Machine-learning estimates for materials that may not exist (not simulated directly).

According to ML-r2SCAN+rVV10 with HSE06 band edges, Pm-3m PrB6(111) on I4/mmm Ba4Sb2O(101) (remark: this method failed a lab check; 4f levels left out) has a barrier height ΦBn of 0.44 eV. At the ML-HSE06 level, Sr5Ga6O14 (Cmc21) shows an estimated Eg of 4.67 eV. At the ML-r2SCAN+rVV10 level, Br1 O1 Tl3 (P6_3/mmc) shows an effective mass (holes) of 0.47 m₀. At the ML-r2SCAN+rVV10 level, germanium-tellurium-sulfur glass (18 at.% Ge, 54 at.% Te and 28 at.% S) (remark: a learned potential made the glass) shows a ΔE_form of -0.05 eV/atom. At the ML-r2SCAN level, the (100) surface of Na3VOS3 (Cmc21) (from the bulk band edges) shows an ionization potential (IP) of 5.49 eV. According to ML-r2SCAN+rVV10, a film of cubic Ti3AlC (110) on cubic zinc telluride (110) (remark: this method failed a lab check) has a work of interfacial separation of 2.32 J m⁻². According to ML-r2SCAN+rVV10, C5H5Br2N3 (Pbcn) has a ΔHf of 0.00 eV/atom. At the ML-HSE06 level, lecontite (NH4NaSO4·2H2O) shows an estimated Eg of 7.09 eV. At the ML-r2SCAN+rVV10 with HSE06 band edges level, a cubic VIr3 (110) contact on trigonal germanium dioxide (10-11) (remark: this method failed a lab check) shows a barrier height ΦBn of 1.07 eV. At the ML-r2SCAN+rVV10 level, a ruthenium (0001) coating on zircon-type scandium phosphate (100) (remark: this method failed a lab check) shows a work of separation (WoS) of 0.92 J m⁻². According to ML-r2SCAN+rVV10, Au1 Br3 Cl1 Ga1 (P1) has an estimated Eg of 2.75 eV. At the ML model of a dielectric-dependent hybrid with spin–orbit coupling level, the strontium hafnate/LaGa0.75Sc0.25O3 heterojunction on LaGa0.75Sc0.25O3(001) (remark: this method failed a lab check) shows a valence band lineup (SrHfO3 measured from LaGa0.75Sc0.25O3) of -0.37 eV. According to ML-r2SCAN with HSE06 band edges, an interstitial hydrogen atom in B2 Na2 O6 Sn1 (R-3) (in the growth that favours it most) (remark: further charges may be stable) has a defect formation enthalpy with the Fermi energy at midgap of 0.91 eV. At the ML model of a dielectric-dependent hybrid with spin–orbit coupling level, the KTa0.25Nb0.75O3/yttrium indium oxide heterojunction on SrTiO3(001) (remark: this method failed a lab check) shows a conduction band lineup (YInO3 measured from KTa0.25Nb0.75O3) of 2.05 eV. According to ML-PBEsol, Ru1 V1 (I4_1/amd) has a bulk modulus B0 of 273 GPa. At the ML-r2SCAN level, Y6Bi17MoO36 (P1) shows a bulk modulus B0 of 49.7 GPa. According to ML-HSE06 with spin–orbit coupling, the AlGaN (Al content 31.25%)/In0.25Al0.5Ga0.25N heterojunction on AlN(10−10) (remark: this method failed a lab check) has a valence band lineup (Al0.3125Ga0.6875N measured from In0.25Al0.5Ga0.25N) of -0.26 eV. According to ML-r2SCAN, Ge6 Mg7 Ni1 Rh3 Ru6 (R-3m) has a ΔHf of -0.42 eV/atom. At the ML-r2SCAN with HSE06's shift level, Ta9.8Ti8.9Hf8.2Zr4.8O68.3 glass (remark: a learned potential made the glass; this method failed a lab check) shows an estimated optical band gap Eg from the Tauc plot of 4.38 eV. At the ML-r2SCAN level, As1 Ga1 O6 Sr2 (I4/m) shows an effective mass (holes) of 1.90 m₀. According to an ML model of a dielectric-dependent hybrid with spin–orbit coupling, the BaSn0.5Ti0.5O3/Sr0.5Pb0.5Hf0.5Ti0.5O3 heterojunction on SrTiO3(001) (remark: this method failed a lab check) has a conduction band lineup (Sr0.5Pb0.5Hf0.5Ti0.5O3 measured from BaSn0.5Ti0.5O3) of -0.50 eV. According to ML-r2SCAN, Ta5Sb4 deposited on germanium (100) has an interface energy E_int of 1.01 J m⁻². At the ML-r2SCAN level, a neutral N vacancy in SrCa2Al2N4 (C2) (N-rich) shows a formation energy of 4.50 eV. At the ML-r2SCAN level, As2 Li3 N6 Nb1(1 0 1) surface (P2_1) shows a surface energy σ of 1.03 J m⁻². At the ML-r2SCAN, from the Fermi surface level, LiInGe2 (Fm-3m) shows a mean free-carrier plasma frequency ωpl of 7.00 eV. At the ML-r2SCAN+rVV10 with HSE06 band edges level, a tellurium self-interstitial in Be1 Te2 Zn1 (I-42d) (remark: further charges may be stable) shows an E(+/0) - E_VBM of 0.39 eV. At the ML-HSE06 level, a vacant silicon site in In1 O3 Si1 (P-31m) (remark: further charges may be stable) shows an E(0/-) - E_VBM of 1.22 eV. At the ML-r2SCAN level, Ti3Si on amorphous Al2O3 (remark: a learned potential made the glass; this method failed a lab check) shows a Φm,eff of 3.75 eV. According to ML-r2SCAN, Cu3Se2 deposited on beryllium telluride (110) has an interface energy E_int of 0.36 J m⁻². According to ML-r2SCAN with HSE06 band edges, LaPt2 on AlP(001) (remark: this method failed a lab check) has a barrier height ΦBn of 0.56 eV. At the ML-r2SCAN level, Co1 Mn1 Sn1(0001) surface (P-3m1) shows an E_vac − EF of 4.23 eV. At the ML-r2SCAN with HSE06's shift level, Al20.8Hf8.7Si8.3O55.9N6.2 glass (remark: a learned potential made the glass; this method failed a lab check) shows an estimated optical band gap Eg from the Tauc plot of 5.20 eV.